Output of a DFT surrogate for possibly hypothetical materials:

Calculations on AgGe$_{2}$Sr$_{2}$ [C2/m] with ML-r²SCAN yield a transverse sound velocity of 2.33 km s⁻¹.
With ML-r²SCAN, we obtain for Al$_{7}$CoGe$_{5}$P$_{10}$ [P2$_{1}$] a transverse sound velocity of 4.09 km s⁻¹.
With ML-r²SCAN, we obtain for GePdSiZr$_{2}$ [C2/m] a transverse sound velocity of 3.15 km s⁻¹.
With ML-r²SCAN, we obtain for Sc16BP3Pd12 [Imm2] a transverse sound velocity of 2.63 km s⁻¹.
Calculations on ordered Ba$_{1.5}$Sr$_{1.5}$Ca$_{4}$In$_{1.5}$Ga$_{1.5}$ [C2/m] with ML-r²SCAN yield a transverse sound velocity of 1.93 km s⁻¹.
Calculations on AcBaN$_{4}$Tc [P2$_{1}$/m] with ML-r²SCAN yield a transverse sound velocity of 1.84 km s⁻¹.
Calculations on Ge$_{2}$La$_{6}$PSe$_{3}$ [C2/m] with ML-r2SCAN+rVV10 yield a transverse sound velocity of 2.61 km s⁻¹.
With ML-r2SCAN+U, we obtain for BFeKO$_{11}$P$_{3}$ [Pnma] a transverse sound velocity of 3.75 km s⁻¹.
With ML-r²SCAN, we obtain for Hf$_{4}$Ir$_{5}$Mg [P4/mmm] a transverse sound velocity of 1.87 km s⁻¹.
Calculations on MgPt$_{5}$Ru$_{4}$ [P4/mmm] with ML-r²SCAN yield a transverse sound velocity of 2.87 km s⁻¹.
With ML-r2SCAN+U, we obtain for O$_{4}$PV [I4$_{1}$md] a transverse sound velocity of 4.95 km s⁻¹.
Calculations on RhAlPdSb [P4mm] with ML-r²SCAN yield a transverse sound velocity of 2.12 km s⁻¹.
Calculations on AgTi2Ir2In3 [Amm2] with ML-r²SCAN yield a transverse sound velocity of 2.25 km s⁻¹.
Calculations on AuBi$_{3}$Ge$_{3}$Pt$_{2}$ [R3] with ML-r²SCAN yield a transverse sound velocity of 1.50 km s⁻¹.
Calculations on Al$_{2}$In$_{4}$La$_{3}$ [P$\bar{6}$m2] with ML-r²SCAN yield a transverse sound velocity of 2.51 km s⁻¹.
Calculations on Ca$_{2}$Fe$_{2}$Si$_{2}$Sr [R$\bar{3}$m] with ML-r²SCAN yield a transverse sound velocity of 2.48 km s⁻¹.
With ML-r²SCAN, we obtain for Ga$_{3}$Ge$_{2}$RuZr$_{3}$ [P$\bar{6}$2m] a transverse sound velocity of 2.72 km s⁻¹.
With ML-r²SCAN, we obtain for Cu$_{4}$Mg$_{5}$Ti [P4/mmm] a transverse sound velocity of 3.15 km s⁻¹.
With ML-r²SCAN, we obtain for CaFe2O4-type O$_{4}$Sm$_{2}$Sr a transverse sound velocity of 2.84 km s⁻¹.
With ML-r²SCAN, we obtain for Ge$_{23}$N$_{32}$Pt [R$\bar{3}$m] a transverse sound velocity of 4.96 km s⁻¹.
With ML-r²SCAN, we obtain for Ag$_{4}$Nb$_{3}$ScZr$_{15}$ [P$\bar{3}$] a transverse sound velocity of 2.18 km s⁻¹.
Calculations on BeHf$_{2}$NiO$_{14}$Pt$_{2}$Ru$_{4}$ [P1] with ML-r2SCAN+U yield a transverse sound velocity of 2.90 km s⁻¹.
With ML-r²SCAN, we obtain for H$_{3}$O$_{3}$Pr [P6$_{3}$/m] a transverse sound velocity of 2.38 km s⁻¹.
With ML-r²SCAN, we obtain for KY2CuS4 [Cmcm] a transverse sound velocity of 3.07 km s⁻¹.
With ML-r²SCAN, we obtain for Ti3NbAl5Ni2 [R-3m] a transverse sound velocity of 4.31 km s⁻¹.
With ML-r²SCAN, we obtain for Cu$_{4}$V$_{3}$ [I4/mmm] a transverse sound velocity of 2.90 km s⁻¹.
Calculations on InNaSe$_{2}$ [R$\bar{3}$m] with ML-r²SCAN yield a transverse sound velocity of 2.27 km s⁻¹.
Calculations on Hf$_{5}$InSi$_{3}$ [Pnma] with ML-r²SCAN yield a transverse sound velocity of 2.71 km s⁻¹.
Calculations on Rh$_{2}$Zn$_{9}$ [P2$_{1}$/c] with ML-r²SCAN yield a transverse sound velocity of 2.27 km s⁻¹.
Calculations on Ba5SbP2 [I4/mcm] with ML-r2SCAN+rVV10 yield a transverse sound velocity of 2.00 km s⁻¹.
Calculations on Co$_{3}$H$_{6}$KO$_{14}$Se$_{2}$ [R$\bar{3}$m] with ML-r2SCAN+U yield a transverse sound velocity of 3.06 km s⁻¹.
Calculations on ordered Hf$_{0.5}$Zr$_{0.5}$CuP$_{2}$ [P4/nmm] with ML-r²SCAN yield a transverse sound velocity of 3.13 km s⁻¹.